Throughout this document, values are a machine-learned model's estimates of what the named functional would produce, not calculations or measurements. Some random noise has been added.

If you need the neutral complex binding energy for silicon with the Zn_i defect sitting right next to a single H interstitial, ML-HSE06 gives about 1.2 eV.
If ML-HSE06 is used for the Si monovacancy and Cr occupying one Si site on neighbouring sites in α-quartz SiO2, the resulting association energy (energy released on pairing, with all species neutral) is 2.6 eV.
System: the P-on-Si substitution at an interface site in the Gd3Si5/SiGe(001) stack (remark: an idealized interface); functional: ML-r2SCAN; segregation energy: about -2.1 eV.
At the ML-r2SCAN level, the interface segregation energy (referenced to the dopant inside the semiconductor, negative if the best interface site attracts it) for Be substituting for Si located at the Si(111)/W boundary (remark: an idealized interface) is about -1.07 eV.
Using ML-HSE06, we find that the defect-pair binding energy (all species neutral, positive for attraction) for a pair of adjacent defects in monolayer WS2 comprising the Mn_W substitutional defect and a single C atom replacing S is about 1.4 eV.
